tetragonal Na2CuAgCl6 in I4/mmm, #139 by ML-r2SCAN+rVV10 => effective hole mass for density of states calculations 2.39 m0
trigonal RhAlMoO6 in P312, #149 by ML-r2SCAN => effective hole mass for density of states calculations 4.8 m0
tetragonal Ba8Sb4OF2 in I4/mmm, #139 by ML-r2SCAN+rVV10 => effective hole mass for density of states calculations 1.08 m0
monoclinic Sr2Li7Si2HN6 in P21/c, #14 by ML-r2SCAN => effective hole mass for density of states calculations 3.69 m0
orthorhombic CaAlNbO5 in Iba2, #45 by ML-r2SCAN => effective hole mass for density of states calculations 4.5 m0
RbScPo2 in P63/mmc by ML-r2SCAN+rVV10 => effective hole mass for density of states calculations 0.92 m0
orthorhombic gallium oxide hydroxide in Cmc21, #36 by ML-r2SCAN+U+rVV10 => effective hole mass for density of states calculations 4.9 m0
tetragonal Gd2Cu2GeO7 in P-421m, #113 by ML-r2SCAN => effective hole mass for density of states calculations 11.0 m0
monoclinic CuSrF5 in C2/c, #15 by ML-r2SCAN => effective hole mass for density of states calculations 12.5 m0
Cs3KI4 in Cmmm by ML-r2SCAN+rVV10 => effective hole mass for density of states calculations 4.4 m0
orthorhombic K2BeS2 in Ibam, #72 by ML-r2SCAN+rVV10 => effective hole mass for density of states calculations 3.40 m0
trigonal ordered Na0.5Li0.5NbSe2 in P-3m1, #164 by ML-r2SCAN => effective hole mass for density of states calculations 0.88 m0
tetragonal K2PdF5 in P4/mmm, #123 by ML-r2SCAN => effective hole mass for density of states calculations 4.6 m0
triclinic C19H21AsO3 in P1, #1 by ML-r2SCAN+rVV10 => effective hole mass for density of states calculations 11.0 m0
triclinic Sr2ZrCu4PdF32 in P-1, #2 by ML-r2SCAN+rVV10 => effective hole mass for density of states calculations 10.9 m0
Pb4SeI6 in C2/m by ML-r2SCAN+rVV10 => effective hole mass for density of states calculations 2.02 m0
triclinic ZnIn3AsS4 in P1, #1 by ML-r2SCAN+rVV10 => effective hole mass for density of states calculations 1.47 m0
hexagonal Ba3Nd2F12 in P-6, #174 by ML-r2SCAN => effective hole mass for density of states calculations 19.2 m0
cubic Ni6ZrO8 in Fm-3m, #225 by ML-r2SCAN => effective hole mass for density of states calculations 6.6 m0
monoclinic Y3WO6(NdO3) in Cm, #8 by ML-r2SCAN => effective hole mass for density of states calculations 5.0 m0
Cs2VSCl5 in P-1 by ML-r2SCAN+rVV10 => effective hole mass for density of states calculations 7.4 m0
monoclinic AuPSe4 in Cc, #9 by ML-r2SCAN+rVV10 => effective hole mass for density of states calculations 2.29 m0
orthorhombic KZnI3 in Pnma, #62 by ML-r2SCAN+U+rVV10 => effective hole mass for density of states calculations 3.16 m0
rhombohedral CsAmF6 in R-3, #148 by ML-r2SCAN => effective hole mass for density of states calculations 23.8 m0